## Fe2TaBeO6 (space group P21/m)
ML-r2SCAN+U results
μ_0M_s: 0.003 T

## CuAl2 (110) [I4/mcm] grown on Ge (100) [Fd-3m]
ML-r2SCAN+rVV10 results
minimum interfacial distance: 2.45 Å

## tetragonal GeIrSr (space group P4/nmm, No. 129)
ML-r2SCAN meta-GGA results
highest magnetic moment on any atom: 0.069 Bohr magnetons

## orthorhombic Cd2CuIn (space group Cmcm, No. 63)
ML-r2SCAN meta-GGA results
position of the lowest plasmon resonance: 10.4 eV

## C20Pb26O16Zn2 (space group P-1)
ML-r2SCAN+rVV10 results
estimated ∂E_g/∂(ln V): 2.61 eV

## tetragonal BiLaTe3 (space group P-4m2, No. 115)
ML-r2SCAN+rVV10 results
m* of holes parallel to the (001) plane: 0.46 m_e

## natrotantite (Na2O11Ta4)
ML-r2SCAN meta-GGA results
phonon cutoff frequency: 940 cm^-1

## Rh (110) [Fm-3m] grown on IrO2 (100) [P42/mnm]
ML-r2SCAN+rVV10 results
work function of Rh minus that of IrO2: -1.58 eV

## LaPd2Cu3 (space group P6/mmm)
ML-r2SCAN meta-GGA results
optical dielectric constant (real part, 633 nm): -4.5

## rhombohedral Ba3NiZn8 (space group R3m, No. 160)
ML-r2SCAN meta-GGA results
cohesive energy (E_coh): 1.97 eV per atom

## tetragonal CFeHfRh2 (space group P4/mmm, No. 123)
ML-r2SCAN meta-GGA results
volume-specific absorption cross-section σ_abs/V of a small sphere in H₂O (400–700 nm): 9.4 μm²/μm³

## monoclinic Ba3Ga2Ni4 (space group C2/m, No. 12)
ML-r2SCAN meta-GGA results
λ × ρ_0: 22.1 ×10⁻¹⁶ Ω m²

## monoclinic O11Rb8SeTi4 (space group Cm, No. 8)
ML-r2SCAN+rVV10 results
estimated minimum direct energy gap: 3.31 eV

## KAuIn2 (space group Cmcm)
ML-r2SCAN meta-GGA results
negative of the ratio of the real to the imaginary part of the permittivity at 633 nm: 0.17

## monoclinic NiS5Sc6 (space group C2/m, No. 12)
ML-r2SCAN+rVV10 results
rms band velocity at the Fermi level: 2.91 ×10⁵ m/s

## orthorhombic N7NbScTi5 (space group Imm2, No. 44)
ML-r2SCAN meta-GGA results
optical dielectric constant (real part, 633 nm): -9.9